1. Ca₂(O₂)F₂ (P6₃/mmc): ML-r²SCAN+rVV10 shifted to the HSE06 gap refractive index at 589 nm (E ⊥ c) 1.6
2. Rb₃MoO₃F₃ (R3): ML-r²SCAN shifted to the HSE06 gap refractive index at 589 nm (E ⊥ c) 1.7
3. WPbMoO6 (P42nm): ML-r²SCAN+U shifted to the HSE06 gap refractive index at 589 nm (E ⊥ c) 2.9
4. RbCeSe2 (P63/mmc): ML-r²SCAN+rVV10 shifted to the HSE06 gap refractive index at 589 nm (E ⊥ c) 2.2